Estimates, from a fitted model

Columns: ML-estimated energy of formation [eV/atom]; ML-estimated atomic volume Ω [Å³/atom]; ML-estimated coefficient of thermal conductivity [W/(m K)]; ML-estimated microhardness [gigapascals]; ML-estimated bulk modulus B [GPa]
Rh0.8Nb0.2S1.96: -0.68, 16.29, 5.6, 7.4, 125
Cs5Mg2TiCl13: -2.2, 30.2, 0.58, 1.22, 17.3
IBi3: -0.16, 36.7, 0.68, 0.53, 31.4
SrH8I2O4: -1.2, 14.72, 1.2, 0.83, 19.5
BaI1.6Cl0.4O6: -1.1, 17.68, 1.0, 1.69, 31.4
Sr2Si2PbSO10: -2.6, 13.65, 1.3, 3.87, 75
O2Ni2In: -1.1, 11.55, 21, 5.5, 151
LuCl2: -2.2, 25.1, 7.3, 1.92, 26.4
platinum diiodide: -0.16, 32.3, 2.5, 0.95, 21.7
VAs2O7: -1.7, 12.75, 4.0, 5.9, 48.7
TiNi2Si: -0.66, 12.09, 11, 6.6, 181
Ge0.666Te0.074V0.21O2: -1.9, 13.35, 3.0, 6.6, 58
SrPbS3: -1.1, 25.4, 0.9, 1.59, 45.3
Pna21 Ca8GeO6: -2.7, 17.21, 2.5, 6.0, 80
SmBiO3: -2.5, 15.67, 1.3, 4.92, 84
CsO3: -0.68, 21.4, 0.8, 1.10, 15.9
La6MnO8Te3: -3.1, 19.64, 2.1, 4.48, 88
BaTa3I17: -0.67, 40.5, 0.46, 0.85, 11.2
PtBr4: -0.36, 28.3, 1.4, 1.09, 16.3
KZn2O2: -1.6, 14.44, 4.0, 3.27, 74
Pnma Fe(HoS2)2: -1.8, 22.2, 1.9, 3.28, 77
EuP3Ag21Se19: -0.27, 22.9, 0.28, 0.95, 42.4
Cs3Si2Cl3O16: -1.1, 16.45, 1.5, 1.76, 25.8
monoclinic K2Rh2O4 (P2_1/c): -1.3, 13.01, 7.4, 6.2, 120